Output of a DFT surrogate for real and hypothetical materials (not calculations):

ML-HSE06 predicts that the (11-20) surface of GeSi3 in R-3m (from the bulk band edges) has a valence band maximum below the vacuum level of 5.14 eV.